All results below come from a machine-learned surrogate that estimates what the named method would give; none is a calculation or measurement. Some random noise has been added.

The short answer is that the surrogate DFT (r2SCAN) segregation energy (best interface site versus semiconductor bulk, negative values favour pile-up) for the RhSn₂/Si(001) interface with a single N interstitial (remark: an idealized interface) is -2.4 eV.
Surrogate hybrid DFT (HSE06) | the complex formed by Hf in an interstitial position and vanadium replacing Ge in zinc-blende Si<sub>0.5</sub>Ge<sub>0.5</sub> (modeled as an ordered alloy) | binding energy of the complex (positive means attraction) for neutral defects | 1.7 eV
For a system consisting of an overlayer of Ba(110) on Ni₂Si(210) (Co2Si type) with a sheet density of 3.2e14 C atoms per cm² at the buried interface (remark: this method has passed no lab check, and failed one on pairs that react), the surrogate r²SCAN+rVV10 relaxed separation energy per unit area is 2.2 J/m2.
What does surrogate hybrid DFT (HSE06) give for the binding energy E_b (neutral defects, > 0 is attractive) of the F(i)–N(i) center in diamond-cubic germanium (Fd-3m)? about 2.3 eV.
Checked the surrogate r²SCAN+rVV10 work of separation after relaxation for the Al(001)/ReB₂(10-10) (rhenium diboride type) interface with 3/4 ML of O (remark: this method has passed no lab check, and failed one on pairs that react) and got 2.3 J/m2.
For reference, the surrogate hybrid DFT (HSE06) association energy (energy released on pairing) for neutral pair from neutral constituents for an oxygen–aluminum defect pair (O_{i}–Al_{i}) in cubic gallium monoarsenide is 2.3 eV.
Using surrogate r²SCAN+rVV10, we find that the separation energy per unit area (after relaxation, impurity kept on the side that minimizes the energy) for the CuZn(110)/N-terminated TaN(0001) (tungsten carbide structure) interface after the addition of H at a dose of 4.0e14 cm^-2 (remark: this method has passed no lab check, and failed one on pairs that react) is 1.7 J/m2.
For a defect pair in monolayer WSe₂ with the La_W substitutional defect next to one B atom adsorbed on the sheet, the surrogate hybrid DFT (HSE06) binding energy (cost of moving the two defects far apart, all species neutral) is 2.1 eV.
Surrogate hybrid DFT (HSE06) | the vacancy-centred SSnV cluster in diamond cubic Si (Fd-3m) (remark: all defects neutral) | total vacancy-dopant binding energy | about 3.47 eV
At the surrogate hybrid DFT (HSE06) level, the vacancy-dopant cluster binding energy (amount by which the neutral cluster lies below all its isolated neutral parts) for the vacancy-dopant cluster BZn2V in diamond cubic Si (Fd-3m) is about 4.09 eV.
